Estimates for ideal, clean interfaces

formula	functional	remark	work of separation (WoS) [J m⁻²]
hexagonal Be(0001) grown on orthorhombic YSi(010)	ML-predicted r²SCAN+rVV10	-	2.3
F-43m InP(111)B on R-3c AlF3(0001)	ML-predicted r²SCAN+rVV10	-	0.4
TiO2(110) (P42/mnm) grown on cubic Xe(110)	ML-predicted r²SCAN+rVV10	-	0.1
bcc W(110) grown on tetragonal Si3Ge(112) [diamond structure (110)]	ML-predicted r²SCAN+rVV10	this method failed a lab check: work of separation	4